Output of a DFT surrogate for possibly hypothetical materials:

an ML model of a dielectric-dependent hybrid + spin-orbit coupling gives the PbTiO3/AgTaO3 interface, coherently strained to (001)-oriented KTa0.5Nb0.5O3 (remark: this method failed a lab check) a ΔE_c (second layer relative to the first layer) of 0.37 eV.
an ML model of a dielectric-dependent hybrid + spin-orbit coupling predicts that the Ca0.5Pb0.5Zr0.25Hf0.75O3/SrZrO3 interface, coherently strained to (001)-oriented BaTiO3 (remark: this method failed a lab check) has a ΔE_c (second layer relative to the first layer) of -0.03 eV.
an ML model of a dielectric-dependent hybrid + spin-orbit coupling gives the BiInxLu1−xO3 (x = 0.75)/BaxPb1−xZrO3 (x = 0.5) interface, coherently strained to (001)-oriented LaInO3 (remark: this method failed a lab check) a ΔE_c (second layer relative to the first layer) of 0.54 eV.
an ML model of a dielectric-dependent hybrid + spin-orbit coupling gives the BaxSr1−xTiO3 (x = 0.5)/SrSnO3 interface, coherently strained to (001)-oriented SrTiO3 (remark: this method failed a lab check) a ΔE_c (second layer relative to the first layer) of 0.36 eV.